| compound | symmetry | system | method | result |
|---|---|---|---|---|
| monoclinic HfTi16Sn7O48 | C2/m, monoclinic | (103)-oriented surface | ML-DFT (r2SCAN) | ionization potential 7.59 eV |
| cubic SrTiPdSb | F-43m, cubic | - | ML-DFT (r2SCAN) | bulk modulus 71 GPa |